Machine-learning estimates, not calculations

Crystal, Symmetry, System, Method, Result
orthorhombic HfO₂, "Pca2₁, #29", chromium at an interstitial site next to strontium replacing hafnium, surrogate hybrid DFT (HSE06), pair binding energy (positive = bound) for (Sr_Hf-Crᵢ)⁴⁻ from Sr_Hf²⁻ + Crᵢ²⁻ -0.15 eV
3C-SiC, F-43m, "Bi on Si's site next to interstitial vanadium (V, which isn't a vacancy)", ML-estimated hybrid DFT (HSE06), pair binding energy (positive = bound) for E_F = E_v + E_g/2 -0.44 eV